crystal, functional, remark, unrelaxed work of separation [J/m^2]
"ZrO2 covered by largely disordered Al, with 7 O/nm² at the interface", ML-r2SCAN meta-GGA, a learned potential made the glass, 3.7
ZrO2 covered by crystalline Nb3Pd, ML-r2SCAN meta-GGA, a learned potential made the glass, 3.3
SiO2 covered by crystalline TaZr, ML-r2SCAN meta-GGA, a learned potential made the glass, 3.1
"Al2O3 covered by Au3Mo, with 7 O/nm² at the interface", ML-r2SCAN meta-GGA, a learned potential made the glass, 2.2
HfO2 covered by Nb3Ta, ML-r2SCAN meta-GGA, a learned potential made the glass, 3.2
Ca3Ir on amorphous SiO2, ML-r2SCAN meta-GGA, a learned potential made the glass, 2.4
HfSiO4 covered by largely disordered NiTi, ML-r2SCAN meta-GGA, a learned potential made the glass, 3.1
Y3Al on amorphous ZrO2, ML-r2SCAN meta-GGA, a learned potential made the glass, 4.4
Al2O3 covered by PbTa, ML-r2SCAN meta-GGA, a learned potential made the glass, 0.3
"Al2O3 covered by Al3La, with 7 O/nm² at the interface", ML-r2SCAN meta-GGA, a learned potential made the glass, 2.4
ZrO2 covered by Sb3Y, ML-r2SCAN meta-GGA, a learned potential made the glass, 1.5
"HfSiO4 covered by crystalline SbTiN2, with 7 O/nm² at the interface", ML-r2SCAN meta-GGA, a learned potential made the glass, 2.5